# Properties predicted by machine learning for possibly hypothetical materials

We ran ML-r2SCAN on the neutral point defect Va(B) in Zr₄Fe₉Ge₆BC₂ (space group Cmcm, orthorhombic) (boron-rich environment) and found that its defect formation energy is 1.47 eV.

We ran ML-r2SCAN on the neutral point defect Va(Cd) in MgCdSn₂P₄ (space group I-4, tetragonal) (cadmium-rich environment) and found that its defect formation energy is 3.39 eV.

We ran ML-r2SCAN on the neutral point defect Va(Rh) in LaRh₃ (space group Pm-3m, cubic) (rhodium-rich environment) and found that its defect formation energy is 0.58 eV.

When the neutral point defect Va(Te) in CsMg₄SbTe₃ (space group P-3m1, trigonal) (tellurium-rich environment) is calculated with ML-r2SCAN, the defect formation energy is 3.93 eV.

We ran ML-r2SCAN on a neutral Gd vacancy in GdRe4In2 (space group Pnnm) (Gd-rich) and found that its defect formation energy is 3.92 eV.

When the neutral point defect Va(Ni) in SiNi₄Te₇Au₃ (space group P2/c, monoclinic) (nickel-rich environment) is calculated with ML-r²SCAN+rVV10, the defect formation energy is 0.59 eV.

We ran ML-r2SCAN on a neutral O vacancy in Sr5Nb3O12 (space group P-62m) (O-rich) and found that its defect formation energy is 5.75 eV.

When a neutral Bi vacancy in K4Ba4Bi4HfTi3O24 (space group I-42m) (Bi-rich) is calculated with ML-r2SCAN, the defect formation energy is 8.02 eV.

We ran ML-r2SCAN on the neutral point defect Va(N) in Y₂MoN₄ (space group Pnma, orthorhombic) (nitrogen-rich environment) and found that its defect formation energy is 3.09 eV.

When the neutral point defect Va(N) in CdCr₃₂Zn₃N₃₆ (space group P3m1, trigonal) (nitrogen-rich environment) is calculated with ML-r2SCAN, the defect formation energy is 0.39 eV.

When the neutral point defect Va(Zr) in Zr₄₈Al₇GaSi₁₄Ge₂ (space group P4/mmm, tetragonal) (zirconium-rich environment) is calculated with ML-r2SCAN, the defect formation energy is 0.39 eV.

We ran ML-r2SCAN on the neutral point defect Va(Si) in MnCoSi₃ (space group Pbcn, orthorhombic) (silicon-rich environment) and found that its defect formation energy is 2.05 eV.

When the neutral point defect Va(Ir) in Ti₃VIr₄ (space group R-3m, rhombohedral) (iridium-rich environment) is calculated with ML-r2SCAN, the defect formation energy is 2.04 eV.

When the neutral point defect Va(As) in CrAs₄ (space group Cm, monoclinic) (arsenic-rich environment) is calculated with ML-r2SCAN, the defect formation energy is 1.26 eV.

When the neutral point defect Va(In) in NaSc₄In₄Au (space group P31m, trigonal) (indium-rich environment) is calculated with ML-r2SCAN, the defect formation energy is 1.68 eV.

When the neutral point defect Va(Mn) in Sm₂Mn₂O₅ (space group C2/c, monoclinic) (manganese-rich environment) is calculated with ML-r²SCAN+U, the defect formation energy is 2.21 eV.

When the neutral point defect Va(O) in HfTiMnO₅ (space group P6₃/mmc, hexagonal) (oxygen-rich environment) is calculated with ML-r²SCAN+U, the defect formation energy is 5.67 eV.

When the neutral point defect Va(Cu) in TiInCu₃S₄ (space group Cmcm, orthorhombic) (copper-rich environment) is calculated with ML-r2SCAN, the defect formation energy is 0.53 eV.

When the neutral point defect Va(S) in LiSr₄AsTe₂S (space group P6₃/mmc, hexagonal) (sulfur-rich environment) is calculated with ML-r²SCAN+rVV10, the defect formation energy is 5.51 eV.

When the neutral point defect Va(Ge) in Pr₂Zn₆Ge₃ (space group P-62m, hexagonal) (germanium-rich environment) is calculated with ML-r2SCAN, the defect formation energy is 2.06 eV.

We ran ML-r2SCAN on the neutral point defect Va(Ti) in AuTi₃ (space group Pm-3m, cubic) (titanium-rich environment) and found that its defect formation energy is 2.15 eV.

We ran ML-r2SCAN on a neutral Al vacancy in AlSiSb3 (space group Pnma) (Al-rich) and found that its defect formation energy is 1.60 eV.

When the neutral point defect Va(Zn) in ZnAl₇ (space group Fm-3m, cubic) (zinc-rich environment) is calculated with ML-r2SCAN, the defect formation energy is 0.41 eV.

We ran ML-r2SCAN on the neutral point defect Va(C) in VTaC₂ (space group R-3m, rhombohedral) (carbon-rich environment) and found that its defect formation energy is 0.00 eV.